Estimates, from a fitted model

ML-estimated bulk modulus (the samarium ruthenium aluminum carbide SmRu2AlC): 122 GPa
the titanium iridium sulfide Ti4Ir2S | ML-estimated bulk modulus | 180 gigapascals
Worth remembering: the gadolinium cobalt oxide GdCoO3 has an ML-estimated volume modulus of 171 GPa.
Zr2Rh12Sb7 / ML-estimated bulk modulus B / 146 GPa